These calculated values have been blurred a little, so none is exact

The strontium-carbon pair (SrHf–CO) in monoclinic hafnium oxide was studied in approximate DFT-HSE06, where its triple acceptor level (2-/3-) above Ev equals 3.94 eV.

The scandium-boron pair (ScSi–BC) in 4H-silicon carbide was studied in approximate DFT-HSE06 (remark: B_C–Sc_Si(+3) can rearrange into a lower defect; B_C–Sc_Si(+3) has rearranged away from the named sites; B_C–Sc_Si can rearrange into a lower defect), where its transition level (3+/0) above Ev equals 0.26 eV.